Estimates for ideal, clean interfaces

{"compound": "I4/mmm HfH2(112) on Fd-3m Si(110)", "method": "ML-r2SCAN+rVV10", "remark": "this method failed a lab check: work of separation", "W_sep [J/m²]": 2.6}
{"compound": "inverse perovskite Ti3AlN(100)/B1 LiF(100)", "method": "ML-r2SCAN+rVV10", "remark": "this method failed a lab check: work of separation", "W_sep [J/m²]": 1.1}
{"compound": "R-3m Bi(01-12) on R-3m KErTe2(10-14)", "method": "ML-r2SCAN+rVV10", "remark": "this method failed a lab check: work of separation", "W_sep [J/m²]": 0.5}
{"compound": "A15 Nb3Te(100)/cubic V3Ge(100)", "method": "ML-r2SCAN+rVV10", "W_sep [J/m²]": 3.9}
{"compound": "1T-PtTe2(0001)/tetragonal Sn(110)", "method": "ML-r2SCAN+rVV10", "W_sep [J/m²]": 0.6}
{"compound": "Fddd TiSi2(111) on P4/mmm TaRu(101)", "method": "ML-r2SCAN+rVV10", "W_sep [J/m²]": 3.8}
{"compound": "orthorhombic Hf3AlN(001)/hexagonal Zr(10-11)", "method": "ML-r2SCAN+rVV10", "W_sep [J/m²]": 4.1}
{"compound": "P63/mmc Ti2AlN(0001) on Pnma SnSe(100)", "method": "ML-r2SCAN+rVV10", "remark": "this method failed a lab check: work of separation", "W_sep [J/m²]": 2.8}
{"compound": "P63/mmc Hf(0001) on R-3 MgTiO3(0001)", "method": "ML-r2SCAN+rVV10", "remark": "this method failed a lab check: work of separation", "W_sep [J/m²]": 2.3}
{"compound": "hexagonal V2AlC(0001)/tetragonal HfSiS(001)", "method": "ML-r2SCAN+rVV10", "W_sep [J/m²]": 2.9}
{"compound": "full-Heusler Co2MnGe(100)/cubic TiIr3(110)", "method": "ML-r2SCAN+rVV10", "W_sep [J/m²]": 5.5}
{"compound": "cubic V3Sb(100)/cubic BaMoO3(100)", "method": "ML-r2SCAN+rVV10", "W_sep [J/m²]": 3.2}
{"compound": "cubic Ir3Ge7(110)/tetragonal V8N(100)", "method": "ML-r2SCAN+rVV10", "W_sep [J/m²]": 4.3}
{"compound": "face-centered cubic Pb(110)/high-temperature hexagonal BaAl2O4(0001)", "method": "ML-r2SCAN+rVV10", "remark": "this method failed a lab check: work of separation", "W_sep [J/m²]": 0.6}
{"compound": "Fd-3m Si(111) on C2/c ZrMo2O8(20-1)", "method": "ML-r2SCAN+rVV10", "W_sep [J/m²]": 1.9}
{"compound": "cubic InP(110)/cubic InAs(100)", "method": "ML-r2SCAN+rVV10", "W_sep [J/m²]": 1}
{"compound": "cubic LiZn(111)/cubic CoSi(100)", "method": "ML-r2SCAN+rVV10", "W_sep [J/m²]": 2.1}
{"compound": "tetragonal Ta4N5(001)/cubic SrTe(100)", "method": "ML-r2SCAN+rVV10", "remark": "this method failed a lab check: work of separation", "W_sep [J/m²]": 1}
{"compound": "face-centered cubic Au(100)/face-centered cubic Pd(110)", "method": "ML-r2SCAN+rVV10", "W_sep [J/m²]": 3}
{"compound": "cubic CaS(100)/tetragonal Cu2ZnSiTe4(110)", "method": "ML-r2SCAN+rVV10", "W_sep [J/m²]": 0.5}
{"compound": "cubic YZn(100)/body-centered cubic Li(100)", "method": "ML-r2SCAN+rVV10", "W_sep [J/m²]": 1.9}
{"compound": "hexagonal NbN(10-10)/tetragonal Mo2N(101)", "method": "ML-r2SCAN+rVV10", "W_sep [J/m²]": 3.3}
{"compound": "hexagonal Co(10-10)/rhombohedral CaPtF6(01-12)", "method": "ML-r2SCAN+rVV10", "remark": "this method failed a lab check: work of separation", "W_sep [J/m²]": 1.1}
{"compound": "trigonal GaPO4(10-12)/cubic ErAuSn(110)", "method": "ML-r2SCAN+rVV10", "W_sep [J/m²]": 2.1}
{"compound": "orthorhombic FeAl3Si2(001)/monoclinic CuAl(001)", "method": "ML-r2SCAN+rVV10", "W_sep [J/m²]": 3}
{"compound": "corundum-type Mg4Nb2O9(0001)/cubic Mg2Si(111)", "method": "ML-r2SCAN+rVV10", "W_sep [J/m²]": 1.1}
{"compound": "Fm-3m HfB12(111) on Fddd TiGe2(010)", "method": "ML-r2SCAN+rVV10", "W_sep [J/m²]": 3.4}
{"compound": "bct In(101)/P-AuBr(001)", "method": "ML-r2SCAN+rVV10", "remark": "this method failed a lab check: work of separation", "W_sep [J/m²]": 0.3}
{"compound": "Pa-3 PtP2(110) on Pa-3 PtAs2(110)", "method": "ML-r2SCAN+rVV10", "W_sep [J/m²]": 3.8}
{"compound": "tetragonal Rb2CaH4(001)/cubic GaSb(100)", "method": "ML-r2SCAN+rVV10", "W_sep [J/m²]": 0.6}
{"compound": "Im-3m Fe(110) on P63/mmc LaSeF(0001)", "method": "ML-r2SCAN+rVV10", "remark": "this method failed a lab check: work of separation", "W_sep [J/m²]": 1}
{"compound": "Pnma Ni2Si(101) on Cmcm ZrSi2(021)", "method": "ML-r2SCAN+rVV10", "W_sep [J/m²]": 3.4}